Approximate values from a learned model (not calculations)

[ML-HSE06] Ca2Be4Te3Se3 [Cmm2]: electronic permittivity = 5.90
[ML-r2SCAN+rVV10] Al(111) [Fm-3m]/WSi2(110) [I4/mmm] stack (remark: this method failed a lab check): work of separation = 2.97 J/m²